Values estimated by a neural network for known or invented materials (not first-principles results)

Q: What does ML-r²SCAN give for the (010) MgPtSn surface [Pnma, no. 62]?
A: The work function is 4.17 eV.

Q: What does ML-r²SCAN+rVV10 give for the 1L-GeSe/Cu(100) interface?
A: The unrelaxed work of adhesion is 1.34 J m⁻².